compound; functional; remark; result
tungsten diselenide monolayer channel with an a-B0.8Mg0.2O1.2N0.13 dielectric; ML-r2SCAN with hybrid band edges; "a learned potential made the glass; this method failed a lab check"; electron barrier 2.51 eV
orthorhombic titanium digermanide (010)/columbite magnesium niobate (100); ML-r2SCAN+rVV10; this method failed a lab check; work of separation 0.94 J/m²